Surrogate-model predictions

[ML-hybrid DFT (HSE06)] α-quartz GeO2, Cl substituting for O complexed with Te substituting for O (remark: shallow levels aren't counted): transition level above valence band (+1/0) = 4.99 eV
[ML-estimated hybrid DFT (HSE06)] diamond cubic Si, S substitutional complexed with the Na interstitial (remark: shallow levels aren't counted): transition level above valence band (+1/0) = 1.04 eV